Estimates, from a fitted model

Columns: ML-estimated modulus of rigidity [GPa]; ML-estimated bulk modulus [GPa]; ML-estimated thermal conductivity [W/(m K)]; ML-estimated formation enthalpy [eV per atom]
W3N2 (Pnma) is 186 400 28.4 -0.26
YF2 is 37.9 80 10.0 -3.74
HoFe2SiC is 84 160 6.6 -0.52
LiFeSi3O8 is 43.1 80 3.96 -2.78
ErGaMg5 is 27.7 47 28.2 -0.20
Mn0.04Zr0.96 is 32.8 90 13.0 -0.07
ZrSi0.7Ge0.3 is 92 140 23.7 -0.98
CrCdCuSe3 is 24.2 66 1.21 -0.58